a-Nb0.34Si0.29Sn0.26Sr0.11O2.06 was studied in ML-r²SCAN+rVV10 (remark: a learned potential made the glass), where its density equals 4.34 g/cm³. Co28Fe51P14Ta7 amorphous alloy was studied in ML-DFT-r2SCAN (remark: a learned potential made the glass), where its density equals 8.62 g/cm³. Within ML-r²SCAN+rVV10, amorphous Al65Nb28Co7 oxide (remark: a learned potential made the glass) is found to have a density of 3.92 g/cm³. Fe84La10P6 amorphous alloy was studied in ML-DFT-r2SCAN (remark: a learned potential made the glass), where its density equals 7.12 g/cm³. a-Ta0.76Zr0.15Si0.09O2.38 was studied in ML-r²SCAN+rVV10 (remark: a learned potential made the glass), where its density equals 6.81 g/cm³. Within ML-r²SCAN+rVV10, a-Te0.85Nb0.15O2.075 (remark: a learned potential made the glass) is found to have a density of 5.44 g/cm³. Within ML-DFT-r2SCAN, a-B42Fe52Ta6 (remark: a learned potential made the glass) is found to have a density of 7.92 g/cm³. Within ML-r²SCAN+rVV10, amorphous Ga39Sc15Te46 (remark: a learned potential made the glass) is found to have a density of 5.21 g/cm³. Within ML-r²SCAN+rVV10, a-Hf0.39La0.35Zr0.26O1.825 (remark: a learned potential made the glass) is found to have a density of 7.21 g/cm³. Within ML-r²SCAN+rVV10, amorphous As42Ge27Te31 (remark: a learned potential made the glass) is found to have a density of 5.18 g/cm³. Ni72U5Zr23 amorphous alloy was studied in ML-DFT-r2SCAN (remark: a learned potential made the glass), where its density equals 8.76 g/cm³. Within ML-r²SCAN+rVV10, a-Si0.79Zr0.21OxNy (N/(N+O) = 0.6) (remark: a learned potential made the glass) is found to have a density of 3.45 g/cm³. Within ML-r²SCAN+rVV10, a-Hf-Ti-Nb-Si-O (cation ratio Hf:Ti:Nb:Si = 61:18:14:7) (remark: a learned potential made the glass) is found to have a density of 7.30 g/cm³. Within ML-r²SCAN+rVV10, amorphous Se94Zr6 oxynitride with 65% N (remark: a learned potential made the glass) is found to have a density of 3.94 g/cm³. Within ML-r²SCAN+rVV10, a-As3Sb13Se54Te30 (remark: a learned potential made the glass) is found to have a density of 5.13 g/cm³. a-Si0.5B0.32Al0.18O1.75 was studied in ML-r²SCAN+rVV10 (remark: a learned potential made the glass), where its density equals 2.16 g/cm³.